Machine-learning estimates for materials that may not exist (not first-principles results).

At the ML-DD-r²SCANH with spin-orbit coupling level, Cs10Rb2TiPb5P3S4 (P1, No. 1) shows an estimated band gap of 1.37 eV. According to ML-hybrid DFT (HSE06), CaSbF5 (C2/c, No. 15) has an estimated band gap of 5.96 eV. According to ML-hybrid DFT (HSE06), Na4WO5 (R32, No. 155) has an estimated band gap of 4.90 eV. According to ML-hybrid DFT (HSE06), Mg2Cd2AsPH2 (P4/nmm, No. 129) has an estimated band gap of 1.32 eV. According to ML-hybrid DFT (HSE06), K2Al2H2O3 (C2/m, No. 12) has an estimated band gap of 5.74 eV. According to ML-hybrid DFT (HSE06), HgO (P42/nmc) has an estimated band gap of 1.48 eV. At the ML-hybrid DFT (HSE06) level, TlHgO(SO4) (C2/c, No. 15) shows an estimated band gap of 2.02 eV. At the ML-hybrid DFT (HSE06) level, Sr6Ag3As9P4 (P2, No. 3) shows an estimated band gap of 0.69 eV. According to ML-hybrid DFT (HSE06), LiPd(IO3)4 (P-1, No. 2) has an estimated band gap of 2.72 eV. At the ML-hybrid DFT (HSE06) level, Cs2NaBi (P63/mmc) shows an estimated band gap of 0.49 eV. At the ML-DD-RSH-CAM with spin-orbit coupling level, ScInCo2O6 (C2/m, No. 12) shows an estimated band gap of 4.84 eV. According to ML-DD-RSH-CAM with spin-orbit coupling, GdTl3Ga6Fe2O18 (C222, No. 21) has an estimated band gap of 3.51 eV. According to ML-hybrid DFT (HSE06), NaMn5Br12 (P-4m2) has an estimated band gap of 0.00 eV. According to ML-hybrid DFT (HSE06), HfThAg4Te2O12 (C2, No. 5) has an estimated band gap of 2.34 eV. At the ML-hybrid DFT (HSE06) level, CuGaMo2O8 (P2/c, No. 13) shows an estimated band gap of 1.42 eV. According to ML-hybrid DFT (HSE06), InNpSF2 (P21/m) has an estimated band gap of 2.06 eV. According to ML-hybrid DFT (HSE06), Ca5Te3As2SO2 (P1, No. 1) has an estimated band gap of 1.13 eV. According to ML-hybrid DFT (HSE06), Ba3SrCa2S6 (C2/m) has an estimated band gap of 3.09 eV. According to ML-hybrid DFT (HSE06), KTlGa2Br8 (R-3, No. 148) has an estimated band gap of 4.68 eV. At the ML-hybrid DFT (HSE06) level, NaSnH2F2 (C2/c, No. 15) shows an estimated band gap of 3.75 eV. At the ML-hybrid DFT (HSE06) level, NaMo3Se3 (Pnma) shows an estimated band gap of 0.00 eV. According to ML-GW (G0W0@r²SCAN), MgPNS2 (R-3) has an estimated band gap of 5.08 eV. According to ML-GW (G0W0@r²SCAN), Ag2InCrSe3C (P1) has an estimated band gap of 0.78 eV. At the ML-hybrid DFT (HSE06) level, Mg2PdSe3 (Imm2, No. 44) shows an estimated band gap of 1.16 eV.